Machine-learning estimates, not calculations

When a vacancy–Li defect pair (v_Hf–Liᵢ) in hafnium(IV) oxide (HfO₂) (Pca2₁) is calculated with estimated HSE06 hybrid DFT, the pairing energy (positive = bound) for v_Hf′ + Liᵢ• → (v_Hf–Liᵢ)× is 2.03 eV.